rhombohedral AgCu₆GaSn₈(BO₃)₁₆ (R-3, #148) was studied in ML-r2SCAN, where its electronic permittivity by r2SCAN equals 3.72.